Within ML-DFT-r2SCAN, the Y<sub>2</sub>C–Ga<sub>2</sub>AsSb(001) interface is found to have an interfacial energy of -1.65 J m-2.